tetragonal Hf4ScC4N (I4/mmm) was studied in ML-r²SCAN, where its visible transmittance T_vis at a film thickness of 10 nm equals 37 %.

Within ML-r²SCAN, cubic Ga2V6C (Fm-3m) is found to have a visible transmittance T_vis at a film thickness of 10 nm of 18 %.

Within ML-r²SCAN, rhombohedral RhPt2Sn2FeTi2Hf2 (R3m) is found to have a visible transmittance T_vis at a film thickness of 10 nm of 22 %.

orthorhombic CuAg2W (Pmmn) was studied in ML-r²SCAN, where its visible transmittance T_vis at a film thickness of 10 nm equals 19 %.

Within ML-r²SCAN, In2NbO3 (P6/mmm) is found to have a visible transmittance T_vis at a film thickness of 10 nm of 59 %.

orthorhombic ZnBiYGe (Pmmm) was studied in ML-r²SCAN, where its visible transmittance T_vis at a film thickness of 10 nm equals 20 %.

rhombohedral AgRh3Sc4 (R-3m) was studied in ML-r²SCAN, where its visible transmittance T_vis at a film thickness of 10 nm equals 48 %.

Within ML-r2SCAN+rVV10, Tm7Pd3Se16 (P4/nmm) is found to have a visible transmittance T_vis at a film thickness of 10 nm of 48 %.

tetragonal ZnPd6Co (P4/mmm) was studied in ML-r²SCAN, where its visible transmittance T_vis at a film thickness of 10 nm equals 22 %.

monoclinic SbAs2P (Pm) was studied in ML-r2SCAN+rVV10, where its visible transmittance T_vis at a film thickness of 10 nm equals 16 %.

Within ML-r²SCAN, monoclinic CuRhNb (C2/c) is found to have a visible transmittance T_vis at a film thickness of 10 nm of 16 %.

Within ML-r²SCAN, tetragonal RhBi12Ag6Cr2Sr3 (P4mm) is found to have a visible transmittance T_vis at a film thickness of 10 nm of 30 %.

orthorhombic Ba4NbAsIr2O12 (Pmmm) was studied in ML-r²SCAN, where its visible transmittance T_vis at a film thickness of 10 nm equals 73 %.

orthorhombic GaY2Sb (Cmcm) was studied in ML-r2SCAN+rVV10, where its visible transmittance T_vis at a film thickness of 10 nm equals 31 %.

orthorhombic Ru5Sr2As4 (Fmmm) was studied in ML-r²SCAN, where its visible transmittance T_vis at a film thickness of 10 nm equals 32 %.

Within ML-r²SCAN, monoclinic Mg8NZr2 (C2/m) is found to have a visible transmittance T_vis at a film thickness of 10 nm of 21 %.

Within ML-r²SCAN, Ba2AgIn3 (Cm) is found to have a visible transmittance T_vis at a film thickness of 10 nm of 25 %.

Fe2H3 (I4/mmm) was studied in ML-r²SCAN, where its visible transmittance T_vis at a film thickness of 10 nm equals 32 %.

cubic SnGaRhPd (F-43m) was studied in ML-r²SCAN, where its visible transmittance T_vis at a film thickness of 10 nm equals 37 %.

tetragonal GdGa8 (I4/mmm) was studied in ML-r²SCAN, where its visible transmittance T_vis at a film thickness of 10 nm equals 10 %.

Within ML-r²SCAN, orthorhombic Sn2Pt5Zr (Immm) is found to have a visible transmittance T_vis at a film thickness of 10 nm of 18 %.

rhombohedral PbIn4MgS8 (R3m) was studied in ML-r²SCAN, where its visible transmittance T_vis at a film thickness of 10 nm equals 71 %.

tetragonal Hg6Hf (P4/mmm) was studied in ML-r²SCAN, where its visible transmittance T_vis at a film thickness of 10 nm equals 20 %.

tetragonal La5Sc4Ga6SiPt3 (P4mm) was studied in ML-r²SCAN, where its visible transmittance T_vis at a film thickness of 10 nm equals 24 %.